| Crystal | Space group | Theory | Electronic polarisability [Å³ per formula unit] |
|---|---|---|---|
| KLiThF6 | P-3 | ML-r2SCAN meta-GGA | 8.9 |